Estimated by a model fitted to DFT

We ran estimated HSE06 on S replacing a C atom beside a Ga_C substitution in 4H-SiC in P63mc (remark: shallow levels aren't counted) and found that its transition level above valence band (+1/0) is 2.96 eV.
When Te_i [0] in ZrO2 in P21/c (monoclinic) is calculated with estimated r2SCAN, the hopping barrier for long-range diffusion is 2 eV.
When a nearest-neighbor pair of Y on the Al site and Be in place of one Al atom in α-Al2O3 is calculated with estimated HSE06, the binding energy (positive if they attract) (Be_Al(+1) + Y_Al(+1) → Be_Al–Y_Al(+2)) is 0.62 eV.
When Co(i)^0 in ZnSe in F-43m (zinc-blende) is calculated with estimated r2SCAN, the energy barrier for diffusion (excluding formation) is 0.31 eV.
We ran estimated HSE06 on a nearest-neighbor pair of substitutional Zn on the Ga sublattice and K at a Ga site in beta-Ga2O3 and found that its binding energy of the pair in charge state +1 is 0.87 eV.
We ran ML-predicted HSE06 on interstitial Ta in charge state 0 in MoS2 in P63/mmc (bulk 2H) and found that its kinetic barrier to long-range diffusion is 1.62 eV.
When Sn_Zn with a neighbouring V_Zn in charge state -2 in ZnS in F-43m (zinc-blende) is calculated with ML-predicted r2SCAN, the diffusion barrier is 1.59 eV.
We ran ML-HSE06 on a single La atom replacing Be with Cd occupying one Be site as its nearest neighbour in wurtzite BeO and found that its binding energy of the pair in charge state +2 is -0.29 eV.
We ran ML-r2SCAN on Cd substituting Zr and migrating via a Zr vacancy in ZrN (rock-salt) and found that its kinetic barrier to long-range diffusion is 3.34 eV.
When Cd_int carrying total charge +2 in SiO2 in P3221 (α-quartz) is calculated with ML-estimated HSE06, the migration barrier is 0.12 eV.
When Bi on the Si sublattice directly beside substitutional Zn on the Si site in zinc-blende SiGe in F-43m (an ordered alloy) is calculated with ML-predicted HSE06, the binding energy (positive if they attract) (Fermi level at mid-gap) is 0.62 eV.
We ran ML-estimated HSE06 on the Na_Hf-Cr_i complex in monoclinic HfO2 (remark: shallow levels aren't counted) and found that its transition level for 0/-1 relative to the VBM is 3.02 eV.